Properties predicted by machine learning for real and hypothetical materials (not simulated directly).

ML-HSE06 run on SnZrF₆ [P2/c], Hf-on-Zr substitution (remark: further charges may be stable) finished: E(+/0) - E_VBM = 0.86 eV
ML-r2SCAN run on MnSi2Pt [I4/mmm] finished: ΔHf = -0.32 eV atom⁻¹
ML-r2SCAN with hybrid band edges run on film of amorphous Ga₀.₇Ta₀.₃O₁.₈ on single-layer WSe₂ (remark: a learned potential made the glass; this method failed a lab check) finished: conduction band offset (barrier for electrons) = 0.26 eV
ML-HSE06 run on LiIrSe4 [P2/m] finished: estimated band gap = 0.10 eV
ML-r2SCAN run on Au₂Pd₈S [C2/m], (112) slab finished: surface formation energy = 1.23 J/m2
ML-r2SCAN+rVV10 with HSE06 band edges run on Pd (100)/single-layer GaTe contact (remark: this method failed a lab check) finished: n-type barrier height = 0.98 eV
ML-HSE06 with spin–orbit coupling run on In₀.₃₁₂₅Ga₀.₆₈₇₅As₀.₆₈₇₅P₀.₃₁₂₅/Al₀.₁₂₅Ga₀.₈₇₅As heterostructure on Si₀.₂₅Ge₀.₇₅(001) (remark: this method failed a lab check) finished: valence-band offset (In₀.₃₁₂₅Ga₀.₆₈₇₅As₀.₆₈₇₅P₀.₃₁₂₅ minus Al₀.₁₂₅Ga₀.₈₇₅As) = 0.04 eV
ML-r2SCAN+rVV10 with HSE06 band edges run on C2/m Al₂O₃ (100)/I4̄2d AgAlTe₂ (110) finished: valence-band offset (Al₂O₃ minus AgAlTe₂) = -2.95 eV
ML-r2SCAN+rVV10 run on Pb (111)/single-layer TiS₃ contact finished: rigid work of separation = 0.50 J/m2
ML-r2SCAN run on Rh₃Te₂ [Cmcm], one tellurium and one rhodium atom with their lattice sites swapped, charge: 0 finished: close anti-site pair energy = 3.06 eV
ML-HSE06 run on M-type TaTbO₄, F-on-O substitution (remark: further charges may be stable; 4f levels left out) finished: acceptor ionization energy (0/-) = 5.06 eV
ML-r2SCAN run on In₄CuMg [I4/mcm] finished: estimated band gap = 0.00 eV